Rough figures, taken from calculations and perturbed at random.

Within approximate HSE06, the binding energy (positive if they attract) (Fermi level at the valence band's top) for a H–N defect pair (H_{i}–N_{Se}) in cubic SeZn comes to 2.1 eV.
System: a S–Be defect pair (S_{C}–Be_{Si}) in 4H-CSi; functional: approximate HSE06; binding energy (positive if they attract) (Be_Si(-1) + S_C(+2) → Be_Si–S_C(+1)): about 1.90 eV.
Going by approximate PBE0, the binding energy (positive if they attract) (F_O(-1) + v_N(-1) → F_O–v_N(-2)) for a vacancy–F defect pair (Vac_{N}–F_{O}) in sinoite (N2OSi2) (remark: F_O–v_N can rearrange into a lower defect; v_N can rearrange into a lower defect) should be -0.04 eV.
The approximate HSE06 functional places the binding energy (positive if they attract) (N_O(+3) + Sc_Hf(-1) → N_O–Sc_Hf(+2)) for a Sc–N defect pair (Sc_{Hf}–N_{O}) in HfO2 (Pca2_1) at 1.43 eV.
Property: binding energy (positive if they attract) (Fermi level at the valence band's top); system: a Cr–B defect pair (Cr_{i}–B_{Si}) in diamond cubic Si (Fd-3m); approximate HSE06 value: 0.56 eV.
This section concerns Bi on Si's site next to interstitial N in diamond cubic Si (Fd-3m), whose binding energy (positive if they attract) (Bi_Si(+1) + N_i(-1) → Bi_Si–N_i(0)) in approximate r2SCAN is about 0.97 eV.
